Estimated by a model fitted to DFT

Ga(010) on SiO2(101) (α-cristobalite structure) was studied in estimated r2SCAN+rVV10 (remark: this method failed a lab check: a work of adhesion's change between two substrates), where its ideal work of separation (W_sep) equals 0.2 J/m^2.
hexagonal Mo2GaC (10-12) on hexagonal NbAu2 (10-10) was studied in estimated r2SCAN+rVV10, where its separation work equals 4.4 J/m^2.
CrB-type TaB (111) on orthorhombic ScGe2 (010) was studied in estimated r2SCAN+rVV10, where its separation work equals 3.4 J/m^2.
monoclinic TaSe3 (001) on trigonal Pr2O2S (0001) was studied in estimated r2SCAN+rVV10 (remark: this method failed a lab check: work of separation), where its separation work equals 0.7 J/m^2.
Within estimated r2SCAN+rVV10, rhombohedral PdCoO2 (01-15) on orthorhombic GeAsSe (001) (remark: this method failed a lab check: work of separation) is found to have a separation work of 1.3 J/m^2.
C15 PrMg2 (111) on cubic TbHg (111) was studied in estimated r2SCAN+rVV10, where its separation work equals 2.2 J/m^2.
Ag (001) on a ZrO2 (210) (polar orthorhombic hafnia type) substrate was studied in estimated r2SCAN+rVV10 (remark: this method failed a lab check: a work of adhesion's change between two substrates), where its ideal work of separation (W_sep) equals 0.9 J/m^2.
P63mc CdSe(10-10) on Cmcm KCuO2(010) was studied in estimated r2SCAN+rVV10, where its separation work equals 0.2 J/m^2.